A fitted model's guesses for real and hypothetical materials (not simulated directly):

Calculations on the Ba2HfS4(001)/Ca4As2O(001) interface with ML-r²SCAN+rVV10 with HSE06 band edges yield a valence band step from the substrate to the film of -1.36 eV.

Calculations on Al0.57Si0.26Ti0.12La0.05O1.69 glass with ML-r²SCAN+rVV10 (remark: a learned potential made the glass) yield a mass density ρ_m of 3.20 g/cm3.

With ML-r2SCAN, we obtain for Mn2HfSe4 [P4122] an E_f of -1.17 eV/atom.

Calculations on Sc3PtZn2 [P2/m] with ML-r2SCAN yield an estimated band-gap energy of 0.00 eV.

Calculations on Al0.34Hf0.24Si0.22La0.2O1.73 glass with ML-r²SCAN+rVV10 (remark: a learned potential made the glass) yield a Young modulus of 105 GPa.

With ML-r2SCAN, we obtain for the (130) surface of AcMg2Au [Cmcm] a surface energy per unit area of 0.85 J m⁻².

With ML-HSE06 + spin-orbit coupling, we obtain for the Hg0.125Mg0.875S0.9375Se0.0625/GaAs heterojunction on AlAs(001) (remark: this method failed a lab check) a conduction band step from the first layer to the second layer of -0.06 eV.

Calculations on ordered Hg0.125Zn0.875Te [F-43m] with ML-r2SCAN yield a high-frequency dielectric constant ε_∞ (r2SCAN) of 8.4.

With ML-r²SCAN+U, we obtain for ZnSb3O5F [Cc] (at T = 300 K) a κ_lat without phonon-isotope scattering of 1.23 W/m-K.

Calculations on the (112) surface of Zn18Ga3U20As19S20 [Cm] with ML-r2SCAN yield a surface energy per unit area of 0.80 J m⁻².

Calculations on Sr0.77Si0.23O1.23 glass with ML-HSE06 (remark: a learned potential made the glass) yield an estimated bandgap with tail states of 4.38 eV.

With ML-r²SCAN with HSE06 band edges, we obtain for a PtSn2 contact on InGaAs2(001) (remark: this method failed a lab check) a Schottky barrier height for electrons of 0.04 eV.

With ML-r2SCAN, we obtain for Ac2DyNbCu4Sn2 [P2_1/m] a plasma energy of 2.03 eV.

With ML-r2SCAN, we obtain for Mn3Ga3Pd4Rh2 [C2/m] a plasma energy of 3.71 eV.

With ML-r²SCAN+rVV10 with HSE06 band edges, we obtain for CoGa(110)/LaLuO3(100) (remark: this method failed a lab check) a Schottky barrier height for electrons of 3.29 eV.

Calculations on the (131) surface of Pb2Sc4SiC5 [C2/m] with ML-PBEsol yield a WF of 3.80 eV.

With ML-r2SCAN, we obtain for amorphous Si58O42 oxynitride with 40% N (remark: a learned potential made the glass) a formation energy of -2.28 eV/atom.

Calculations on the CdSe1−xTex (x = 0.6875)/GaSb heterojunction on CdTe(110) with ML-HSE06 + spin-orbit coupling (remark: this method failed a lab check) yield a valence band step from the second layer to the first layer of -0.94 eV.

Calculations on BaScGa2Cu2Ge4 [I4/mmm] with ML-r2SCAN yield a bulk resistivity at room temperature of 29.2 μΩ-cm.

With ML-r2SCAN, we obtain for CaZnSnN2 [P2_1/m] an E_f of -0.47 eV/atom.

With ML-HSE06, we obtain for S on F's site in Ca2(BO3)F [Pnma] (remark: further charges may be stable) a (+/0) thermodynamic transition level above the valence band edge of 1.82 eV.

With ML-r2SCAN, we obtain for LaMg4NpS9 [P2_1/c] an effective mass of a hole (m*_h) of 3.3 m_e.

Calculations on Ca4Nb4In2WO20 [P-1] with ML-r²SCANh yield an E_f of -2.87 eV/atom.

With ML-r2SCAN, we obtain for Sr3HfSi9Ni16B4 [R3m] (remark: without LO-TO splitting) a highest phonon wavenumber at q = 0 (without LO–TO splitting) of 631 cm⁻¹.

With ML-r2SCAN, we obtain for Ba3Rh2TeO9 [P6_3/mmc] (at T = 300 K) a κ_lat without phonon-isotope scattering of 2.98 W/m-K.

With ML-r2SCAN, we obtain for TiTa2N4 [Cmcm] a plasma energy of 3.35 eV.

Calculations on the (001) surface of zircon-type lutetium arsenate (from the bulk band edges) with ML-HSE06 yield an ionization potential of 8.92 eV.

With ML-r²SCAN with HSE06 band edges, we obtain for NiAl on ZnO(10-10) (remark: this method failed a lab check) a Schottky barrier height for electrons of -0.21 eV.

With ML-r²SCAN+rVV10, we obtain for Ba2SbBr [R-3m] an average LTC at room temperature excluding isotope scattering, from r2SCAN Boltzmann transport calculations of 1.42 W/m-K.

Calculations on Rb2Nb3Cl9 [Ima2] with ML-r²SCAN+rVV10 yield an estimated band-gap energy of 0.99 eV.

With an ML model of a dielectric-dependent hybrid + spin-orbit coupling, we obtain for the β-Al0.75In0.5Ga0.75O3/β-(AlxGa1−x)2O3 (x = 0.625) heterojunction on β-Sc0.25Ga1.75O3(−201) (remark: this method failed a lab check) a conduction band step from the first layer to the second layer of 0.88 eV.

Calculations on the AlAs/InxAl1−xP (x = 0.3125) heterojunction on InP(001) with ML-HSE06 + spin-orbit coupling (remark: this method failed a lab check) yield a valence band step from the second layer to the first layer of 0.17 eV.